Machine-learning estimates, not calculations

| formula | theory | remark | work of separation [J/m2] |
|---|---|---|---|
| V (110) coating on rutile-type MgF2 (101) | ML-r2SCAN+rVV10 | this method failed a lab check: a work of adhesion's change between two substrates | 0.94 |
| ZnTe (110) [F-43m] covered by WC (10-10) [P-6m2] | ML-r2SCAN+rVV10 | this method failed a lab check: work of separation | 1 |
| Si3N4 (0001) [P6_3/m] covered by La (111) [Fm-3m] | ML-r2SCAN+rVV10 | this method failed a lab check: work of separation | 3.61 |
| Pm-3m LuMg(100) on Pbcn V2C(110) | ML-r2SCAN+rVV10 | - | 3.76 |